Machine-learning estimates, not calculations

Pm-3m PrCd(111) on P6222 NbSi2(10-11) by estimated r2SCAN+rVV10 => work of separation 2.73 J/m²
Zr(10-11)/TiRe(110) stack by estimated r2SCAN+rVV10 => work of separation 4.44 J/m²
Ag2ZnSiS4(010)/Ba2PCl(0001) stack by estimated r2SCAN+rVV10 => work of separation 0.5 J/m²
Pnma TiSi(110) on C2/c BiVO4(010) by estimated r2SCAN+rVV10 (remark: this method failed a lab check: work of separation) => work of separation 1.5 J/m²
Nb2Se(100)/fcc Co(111) stack by estimated r2SCAN+rVV10 => work of separation 2.94 J/m²
BaAg5(0001)/Ru(0001) stack by estimated r2SCAN+rVV10 => work of separation 2.68 J/m²
cubic ZnS(110)/KNdS2(10-11) stack by estimated r2SCAN+rVV10 => work of separation 0.33 J/m²
scheelite-type CaMoO4(112)–Sb(0001) interface by estimated r2SCAN+rVV10 (remark: this method failed a lab check: a work of adhesion's change between two substrates) => work of separation 0.3 J/m²
Sr2GeSe4(010)/Bi12GeO20(110) stack by estimated r2SCAN+rVV10 => work of separation 0.71 J/m²
P4/mmm MnIr(101) on P-3m1 Ta2C(01-11) by estimated r2SCAN+rVV10 => work of separation 4.15 J/m²
Nb2C(011)/Sr3P4(110) stack by estimated r2SCAN+rVV10 (remark: this method failed a lab check: work of separation) => work of separation 2.15 J/m²
LaRh2(110)/Cu3NbSe4(100) stack by estimated r2SCAN+rVV10 (remark: this method failed a lab check: work of separation) => work of separation 1.79 J/m²